These calculated values have been blurred a little, so none is exact

* monoclinic hafnium oxide in P2_1/c, monoclinic, Ta at the Hf position next to Ca at the Hf position: approximate HSE06 Eb for EF at midgap (positive = bound) 0.6 eV
* α-quartz silica, missing O atom next to a missing O atom: approximate HSE06 (remark: v_O–v_O(+2) may not be converged) Eb for v_O (q = 0) + v_O (q = +2) -> (v_O-v_O) (q = +2) (positive = bound) 0.69 eV
* HfSiO4 in I41/amd, Ti on Hf's site next to a vacancy of Hf: approximate HSE06 (remark: Ti_Hf–v_Hf(-4) may not be converged; v_Hf(-4) may not be converged) Eb for EF at midgap (positive = bound) 0.49 eV
* wurtzite aluminum nitride in P6_3mc, hexagonal, Sc at the Al position next to Sc at the Al position: approximate HSE06 Eb for Sc_Al (q = 0) + Sc_Al (q = 0) -> (Sc_Al-Sc_Al) (q = 0) (positive = bound) 0.32 eV
* wurtzite ZnO in P63mc, Cu on Zn's site next to Si on Zn's site: approximate HSE06 Eb for EF at the VBM (positive = bound) 0.35 eV
* 4H-SiC in P63mc, B on C's site next to B on Si's site: approximate HSE06 Eb for B_C (q = -1) + B_Si (q = -1) -> (B_C-B_Si) (q = -2) (positive = bound) -0.51 eV
* anatase (titanium dioxide), missing O atom next to Y at the Ti position: approximate HSE06 (remark: the host may rearrange around Y_Ti(+1)) Eb for Fermi level at the host's own trapped hole's level (positive = bound) -0.15 eV
* monoclinic IGZO in P2/m, monoclinic, missing In atom next to Sn at the In position, ordered alloy structure: approximate HSE06 Eb for Sn_In (q = +1) + v_In (q = -2) -> (Sn_In-v_In) (q = -1) (positive = bound) 0.87 eV